W2O3(PO4)2 (space group P2_1/m); ML-DFT (r2SCAN); universal elastic anisotropy index 1.97
BaZn2Ti2O7 (space group Imm2); ML-DFT (r2SCAN); universal elastic anisotropy index 2.69
Sc6InPt4 (space group Cmcm); ML-DFT (r2SCAN); universal elastic anisotropy index 0.41
Mg2Zn6Cu4SbPd3 (space group Amm2); ML-DFT (r2SCAN); universal elastic anisotropy index 1.17
PdO2 (space group P-3m1); ML-r²SCAN+rVV10; universal elastic anisotropy index 8.4
C2H4N8S2Rb2 (space group P21/c); ML-r²SCAN+rVV10; universal elastic anisotropy index 1.56
HfNb2N4 (space group Cmcm); ML-DFT (r2SCAN); universal elastic anisotropy index 0.216
MgInGa2 (space group P4/mmm); ML-DFT (r2SCAN); universal elastic anisotropy index 0.39
RbSi6 (space group Cmcm); ML-DFT (r2SCAN); universal elastic anisotropy index 0.58
PdZn3 (space group Pmm2); ML-DFT (r2SCAN); universal elastic anisotropy index 0.90
Na4Ni3O6 (space group P1); ML-r²SCAN+U; universal elastic anisotropy index 0.89
La3Cu2In4 (space group P3m1); ML-DFT (r2SCAN); universal elastic anisotropy index 0.50
CsTi2Cl7 (space group P2_1/m); ML-r²SCAN+U+rVV10; universal elastic anisotropy index 1.11
AgCoF6 (space group P312); ML-DFT (r2SCAN); universal elastic anisotropy index 2.24
BiIn2SbO6 (space group R3); ML-DFT (r2SCAN); universal elastic anisotropy index 1.53